Compound, Space group, Functional, Elastic stiffness C33 [GPa]
trigonal aluminum hydride, P-31m, ML-r2SCAN, 110